Values estimated by a neural network for known or invented materials:

We ran ML-DFT-r2SCAN on calcium monouranate [Pbcm, no. 57] and found that its intensity of the strongest IR band is 1267 km/mol.

We ran ML-r²SCAN and HSE06 on AuBa3F10 [Cmcm, no. 63] and found that its intensity of the strongest IR band is 513 km/mol.

When Ni3B7O13Br [F-43c] is calculated with ML-r²SCAN+U and HSE06, the intensity of the strongest IR band is 9455 km/mol.

When O4RaU [Pbcm, no. 57] is calculated with ML-DFT-r2SCAN, the intensity of the strongest IR band is 1434 km/mol.

We ran ML-DFT-r2SCAN on B4H2N4O7Si4 [Pm, no. 6] and found that its intensity of the strongest IR band is 3830 km/mol.

We ran ML-r²SCAN+rVV10 and r²SCAN on BaSn2As2 [Cmce] and found that its intensity of the strongest IR band is 337 km/mol.

We ran ML-DFT-r2SCAN on Bi4O8Zn [P-1, no. 2] and found that its intensity of the strongest IR band is 1608 km/mol.

We ran ML-DFT-r2SCAN on Ca5(PO4)3Cl [P63/m] and found that its intensity of the strongest IR band is 4148 km/mol.

When CsNi(GeN)2I [I4/mmm] is calculated with ML-r²SCAN and HSE06, the intensity of the strongest IR band is 1337 km/mol.

We ran ML-DFT-r2SCAN on Ag2S4SiZn [P1, no. 1] and found that its intensity of the strongest IR band is 549 km/mol.

We ran ML-DFT-r2SCAN on F2O8Si2Zn5 [P2_1/c, no. 14] and found that its intensity of the strongest IR band is 1364 km/mol.

We ran ML-r²SCAN+rVV10 and r²SCAN on BaCd2P2Se6SnTi2 [I-4, no. 82] and found that its intensity of the strongest IR band is 1265 km/mol.